Approximate values from a learned model for materials that may not exist (not first-principles results):

| Formula | Space group | Functional | Shear modulus of elasticity [GPa] |
|---|---|---|---|
| cubic BaZn4AgAu7 | #204 | ML-r2SCAN | 20.9 |
| cubic SrInAuAg | #216 | ML-r2SCAN+rVV10 | 14.3 |
| KLi2AlSi4O10F2 | C2 | ML-r2SCAN+rVV10 | 34.8 |
| orthorhombic Ba3Tl3Bi2Ru2F29 | #36 | ML-r2SCAN+rVV10 | 19.2 |
| monoclinic Sb2XeF12 | #4 | ML-r2SCAN+rVV10 | 6.8 |
| Ni2InS3 | P-3m1 | ML-r2SCAN+rVV10 | 38.5 |
| tetragonal Y8Bi7Se9 | #115 | ML-r2SCAN | 34.3 |
| orthorhombic La6Ga8Ni18O21 | #44 | ML-r2SCAN | 61 |
| rhombohedral Sc2SbP | #166 | ML-r2SCAN | 50 |
| orthorhombic Fe4PdCu5 | #47 | ML-r2SCAN | 58 |
| orthorhombic Hf2Nb5C4N3 | #25 | ML-r2SCAN | 201 |
| cubic Hf21Fe8C12Bi7 | #225 | ML-r2SCAN | 80 |
| orthorhombic Nb2AsP | #44 | ML-r2SCAN | 110 |
| tetragonal HfTi | #129 | ML-r2SCAN+D4 | 43.3 |
| cubic Li2Mn7Ga2Sn2Ru8 | #216 | ML-r2SCAN | 81 |
| hexagonal HfNiBe4 | #187 | ML-r2SCAN | 112 |